Estimates for ideal, clean interfaces

Task: estimate the estimated r2SCAN+rVV10 result for trigonal barium antimonate (10$\bar{1}$1) covered by cubic sodium sulfide (110).
Answer: work of separation 0.78 J/m^2

Q: What does estimated r2SCAN+rVV10 give for monoclinic cobalt monogermanide (100) covered by titanium disilicide (111) [Fddd]?
A: The work of separation is 2.76 J/m^2.

Q: What does estimated r2SCAN+rVV10 give for the antimony(0001)–BaO-terminated barium zirconate (001) interface (remark: this method failed a lab check: a work of adhesion's change between two substrates)?
A: The work of separation is 0.33 J/m^2.

Task: estimate the estimated r2SCAN+rVV10 result for Im-3m Mo(111) on Fd-3m Ge(111) (remark: this method failed a lab check: work of separation).
Answer: work of separation 3.44 J/m^2

Task: estimate the estimated r2SCAN+rVV10 result for hexagonal ThIr$_{5}$(0001) covered by tetragonal pentavanadium trisilicide (101).
Answer: work of separation 6.01 J/m^2

Task: estimate the estimated r2SCAN+rVV10 result for the strontium(001)–diniobium carbide (01$\bar{1}$2) interface (remark: this method has passed no lab check, and failed one on pairs that react).
Answer: work of separation 1.48 J/m^2

Q: What does estimated r2SCAN+rVV10 give for Fm-3m AcH2(110) on Pm-3m NiAl(110)?
A: The work of separation is 1.78 J/m^2.

Task: estimate the estimated r2SCAN+rVV10 result for P42/mnm CrO2(100) on C2/m NbAs2(001).
Answer: work of separation 2.65 J/m^2

Task: estimate the estimated r2SCAN+rVV10 result for tetragonal indium(110) covered by orthorhombic Cr$_{3}$C(001).
Answer: work of separation 3.1 J/m^2

Task: estimate the estimated r2SCAN+rVV10 result for cubic titanium nickel tin (110) covered by tetragonal pentamolybdenum trisilicide (110) (remark: this method failed a lab check: work of separation).
Answer: work of separation 3.72 J/m^2

Task: estimate the estimated r2SCAN+rVV10 result for the CuZn(110)–lithium chloride (001) interface (remark: this method failed a lab check: a work of adhesion's change between two substrates).
Answer: work of separation 0.32 J/m^2

Task: estimate the estimated r2SCAN+rVV10 result for tetragonal strontium orthotitanate (001) covered by cubic TiIr$_{3}$(100) (remark: this method failed a lab check: work of separation).
Answer: work of separation 2.05 J/m^2